Surrogate-model predictions

At the ML-HSE level, a P-on-Si substitution neighboring the H interstitial in quartz (SiO2) (P3221) shows a binding energy of the complex (isolated defects minus complex) for Fermi level in the middle of the gap of -0.01 eV. According to estimated HSE, Nb on Sn's site next to Sc on Sn's site in rutile SnO2 (P42/mnm) has a binding energy of the complex (isolated defects minus complex) for neutral defects of 2.83 eV. At the surrogate HSE level, substitutional As neighboring the N interstitial in cubic C (Fd-3m) shows a binding energy of the complex (isolated defects minus complex) for (As_C-N_i)^{×} from As_C^{•} + N_i′ of 1.54 eV. At the surrogate HSE level, a Na-on-Sc substitution neighboring a S-on-O substitution in C-type Sc2O3 shows a binding energy of the complex (isolated defects minus complex) for (Na_Sc-S_O)^{×} from Na_Sc′′ + S_O^{••} of 1.84 eV. At the estimated HSE level, a Li-on-Mo substitution neighboring an O-on-S substitution in 2H-MoS2 shows a binding energy of the complex (isolated defects minus complex) for (Li_Mo-O_S)′′′ from Li_Mo′′′ + O_S^{×} of 0.5 eV. According to ML-HSE, As on O's site next to N on O's site in hexagonal La2O3 (P-3m1) has a binding energy of the complex (isolated defects minus complex) for (As_O-N_O)^{••••••} from As_O^{•••} + N_O^{•••} of 1.74 eV. According to estimated HSE, a Mo-on-W substitution neighboring a Zr-on-W substitution in 2H-WS2 (P63/mmc) has a binding energy of the complex (isolated defects minus complex) for (Mo_W-Zr_W)^{×} from Mo_W^{×} + Zr_W^{×} of -0.1 eV. According to surrogate HSE, the Be interstitial neighboring the O interstitial in 4H-SiC has a binding energy of the complex (isolated defects minus complex) for neutral defects of 2.09 eV. According to estimated HSE, a vacancy on the Si sublattice neighboring the K interstitial in β-Si3N4 has a binding energy of the complex (isolated defects minus complex) for Fermi level at the valence band maximum of 1.45 eV. At the surrogate HSE level, an Ag-on-Hf substitution neighboring an Al-on-Hf substitution in orthorhombic HfO2 (Pca21) shows a binding energy of the complex (isolated defects minus complex) for (Ag_Hf-Al_Hf)′′ from Ag_Hf′ + Al_Hf′ of 0.82 eV. At the ML-estimated HSE level, a Hf-on-In substitution neighboring a S-on-O substitution in bixbyite In2O3 shows a binding energy of the complex (isolated defects minus complex) for Fermi level at the conduction band minimum of -0.27 eV. At the surrogate HSE level, a Mg-on-Zr substitution neighboring a Se-on-O substitution in monoclinic ZrO2 shows a binding energy of the complex (isolated defects minus complex) for Fermi level at the conduction band minimum of 0.71 eV. According to surrogate HSE, a Ti-on-Al substitution neighboring the K interstitial in θ-Al2O3 has a binding energy of the complex (isolated defects minus complex) for (Ti_Al-K_i)^{×} from Ti_Al′ + K_i^{•} of 1.07 eV. At the ML-predicted HSE level, a B-on-Zr substitution neighboring a Ti-on-Zr substitution in monoclinic ordered Hf0.5Zr0.5O2 (Pc) (atomically ordered alloy) shows a binding energy of the complex (isolated defects minus complex) for (B_Zr-Ti_Zr)′′′ from B_Zr′ + Ti_Zr′′ of 0.12 eV. According to estimated HSE, an As-on-N substitution neighboring the F interstitial in wurtzite GaN has a binding energy of the complex (isolated defects minus complex) for (As_N-F_i)′ from As_N^{×} + F_i′ of 0.16 eV. At the ML-HSE level, a Li-on-Al substitution neighboring a Sr-on-La substitution in rhombohedral LaAlO3 shows a binding energy of the complex (isolated defects minus complex) for (Li_Al-Sr_La)^{•} from Li_Al^{••} + Sr_La′ of 0.55 eV.